# Learned estimates of DFT results for real and hypothetical materials (not first-principles results)

When Ba3TlSe4Cl (I4/mcm) is calculated with ML-DFT-HSE06, the estimated least direct gap is 2.5 eV.
When Ca12MgCd3Br8Cl24 (P31c) is calculated with ML-DFT-HSE06, the estimated least direct gap is 5.0 eV.
When KCuB4O6F3 (P2_1/c) is calculated with ML-DFT-HSE06, the estimated least direct gap is 4.9 eV.
When InGa3S4 (P6_3/mmc) is calculated with ML-DFT-HSE06, the estimated least direct gap is 2.3 eV.